# Approximate values from a learned model for materials that may not exist (not calculations)

crystal; space group; system; theory; remark; result
Co6Mg2B; Fm-3m; -; ML-r2SCAN, quasi-harmonic to first order; -; direction-averaged linear expansion coefficient αL(300 K) computed with the r2SCAN functional 13.7 ppm/°C
La3GaO6; Cmc21; La migration by the vacancy mechanism, charge: 3, path: the easiest; ML-HSE06 on a learned potential's paths; -; diffusion barrier 1.70 eV
amorphous As34Ti27Sc24Sr15 oxide; -; -; an ML model of a learned potential; -; mass per unit volume 4.05 g/cc
LaGaO3; I4/mcm; (101) surface, from the bulk band edges; ML-r2SCAN; -; E_vac − E_VBM 6.05 eV
Ru host with Ba solute at T = 600 K; -; -; ML-r2SCAN; -; Gibbs free energy of grain boundary segregation -1.92 eV
CuW23N48; C222; (021) surface; ML-r2SCAN; -; surface energy per unit area 1.39 J m-2
LaPtZnAl2; I-4m2; -; ML-r2SCAN; -; predicted bandgap 0.00 eV
Ta8MoN9; R3m; -; ML-r2SCAN; -; shear modulus 242 GPa
Pt3Sn/InAlP2(110) Schottky junction; -; -; ML-r2SCAN; -; γ_int -0.03 J m-2
orthorhombic As2O5(110)/rhombohedral SmSI(0001) stack; -; -; ML-r2SCAN+rVV10 with HSE06 band edges; 4f levels left out; valence-band offset (As2O5 minus SmSI) -2.14 eV
HfCuTlS3; Cmcm; -; ML-r2SCAN+rVV10; without LO-TO splitting; ω_max(Γ) 345 cm⁻¹
Y2N5Ti2Al3; C2/m; -; ML-r2SCAN, quasi-harmonic to first order; -; direction-averaged linear expansion coefficient αL(300 K) computed with the r2SCAN functional 7.2 ppm/°C
rhombohedral RbTmS2(10-14)/orthorhombic BaTiO3(100) stack; -; -; ML-r2SCAN+rVV10 with HSE06 band edges; 4f levels left out; valence-band offset (RbTmS2 minus BaTiO3) 1.96 eV
amorphous Be0.7Al0.3O1.15 on GaN; -; -; ML-r2SCAN with hybrid band edges; "a learned potential made the glass; this method failed a lab check"; electron barrier height 2.93 eV
interface between Co(0001) and Ta2C(0001); -; -; ML-r2SCAN+rVV10; this method failed a lab check; separation work 5.37 J m-2
Sn2Ba3; P43212; vanadium substitutional on Sn; ML-r2SCAN with HSE06 band edges; further charges may be stable; transition level ε(+/0) measured from the VBM 0.27 eV
a-Ga0.6La0.4O1.5/4H-SiC; -; -; ML-r2SCAN with hybrid band edges; "a learned potential made the glass; this method failed a lab check"; electron barrier height -0.13 eV
Ba4Sb6O19; I23; Nd substitutional on Ba (Nd_Ba); ML-HSE06; "further charges may be stable; 4f levels left out"; transition level ε(+/0) measured from the VBM 2.70 eV
Cd0.3125Mg0.6875S0.625Te0.375/GaP heterostructure grown on In0.25Al0.75As(001); -; -; ML-HSE06 with spin–orbit coupling; this method failed a lab check; valence-band offset (Cd0.3125Mg0.6875S0.625Te0.375 minus GaP) -0.44 eV
monolayer PdSe2 on Ag(111); -; -; ML-r2SCAN+rVV10 with HSE06 band edges; this method failed a lab check; φBn 0.72 eV
interface between Mo(110) and B-terminated NbB2(0001); -; -; ML-r2SCAN+rVV10; this method failed a lab check; separation work 5.53 J m-2
orthorhombic Cu2SnTe3(121)/orthorhombic Si2CN4(100) junction; -; -; ML-r2SCAN+rVV10; this method failed a lab check; ideal work of separation (W_sep) 0.67 J m-2
amorphous Si10Ga7S83; -; -; ML-r2SCAN+D3; a learned potential made the glass; formation energy -0.23 eV per atom
AgPd14KBS2(0001) slab; P3; -; ML-RPBE; -; ΔE_H (RPBE) -0.29 eV